CuAl(001) on a BaO(100) substrate was studied in ML-r²SCAN+rVV10 (remark: this method failed a lab check), where its work of separation equals 1.40 J m⁻².
Within ML-r²SCAN+rVV10 with HSE06 band edges, I-42d AgInSe2(101) on P42/mnm ZnF2(100) is found to have an Ev(AgInSe₂) - Ev(ZnF₂) of 4.07 eV.
the orthorhombic BiCl₂Br(0 1 0) surface (space group No. 36) was studied in ML-r²SCAN+rVV10, where its ionisation energy equals 7.73 eV.
Within ML-r²SCAN+rVV10, Ga5Sb4 (space group I-4m2) is found to have a G-modulus of 26.6 GPa.
Hydrogen vacancy hopping in triclinic C₆H₈B₂O₄ (space group No. 2) (ion charge: 2, path: the easiest) was studied in ML-r²SCAN on a learned potential's paths, where its migration barrier Em equals 0.70 eV.
amorphous Sb36Sn36Ge28 oxide was studied in ML-r2SCAN meta-GGA (remark: a learned potential made the glass), where its ε(0) equals 12.6.
tetragonal Hf₄NiP (space group No. 124) was studied in ML-PBEsol + SOC, where its electrical resistivity at 300 K equals 87 micro-ohm cm.
A V(F) center in orthorhombic BaTiF₆ (space group No. 67) was studied in ML-DD-RSH-CAM (remark: further charges may be stable), where its (+/0) thermodynamic transition level above the valence band edge equals 7.26 eV.